Calculated results with some random noise added

Task: estimate the approximate HSE06 result for Mg on Hf's site next to Sr on Hf's site in HfZrO4 (Pc) (an ordered alloy) (remark: the host may rearrange around Mg_Hf–Sr_Hf(+1); the host may rearrange around Mg_Hf(+1); a lower state of Mg_Hf(+1) may be missing).
Answer: pairing energy (Mg$_{Hf}$ (q = +1) + Sr$_{Hf}$ (q = 0) -> (Mg$_{Hf}$–Sr$_{Hf}$) (q = +1), positive = bound) 1.2 eV

Task: estimate the approximate HSE06 result for the Al$_{Hf}$–Sc$_{Hf}$ center in o-hafnium(IV) oxide (Pca2$_1$, #29) (remark: the host may rearrange around Al_Hf–Sc_Hf(0)).
Answer: (0/2-) transition level above the valence band 1.77 eV

Task: estimate the approximate r²SCAN result for Si migration by the interstitial mechanism in InGaZnO4 (P2/m) (ordered crystalline, charge +4) (remark: In r2SCAN a form with the displaced host atom further from the guest, or the host further rearranged, lies up to 0.4 eV below the lowest compact form).
Answer: migration barrier along [0 1 0] 2.3 eV

Q: What does approximate HSE06 give for C on O's site next to a vacancy of O in α-quartz SiO2 (P3221) (remark: C_O–v_O(+2) has rearranged away from the named sites; the host may rearrange around C_O–v_O(+2); a lower state of C_O–v_O(+2) may be missing; C_O–v_O(+2) may not be converged; C_O–v_O(+1) has rearranged away from the named sites)?
A: The (2+/1+) double donor level below the conduction band is 6.41 eV.